Machine-learning estimates, not calculations

| crystal | theory | remark | interfacial work of separation [J/m2] |
|---|---|---|---|
| Pm-3m LuPd(100) on P-3m1 HfS2(0001) | ML-r2SCAN+rVV10 | this method failed a lab check: work of separation | 2.1 |
| YSe(100)/NdSe(100) | ML-r2SCAN+rVV10 | - | 1.4 |
| RbLaO2(10-14)/Ca2Sn(001) | ML-r2SCAN+rVV10 | - | 0.7 |
| NiAl(110)/RuB2(110) (ruthenium diboride structure) interface | ML-r2SCAN+rVV10 | this method has passed no lab check, and failed one on pairs that react | 3.5 |
| P-6m2 TaN(10-11) on Pm-3m MgPd(111) | ML-r2SCAN+rVV10 | - | 3.4 |
| Fm-3m Pt(100) on Pa-3 PtAs2(100) | ML-r2SCAN+rVV10 | this method failed a lab check: work of separation | 3.1 |
| I-42d SiO2(110) on P-1 Ca2V2O7(101) | ML-r2SCAN+rVV10 | - | 1.6 |
| YGa2(0001)/cubic C(111) | ML-r2SCAN+rVV10 | this method failed a lab check: work of separation | 4.6 |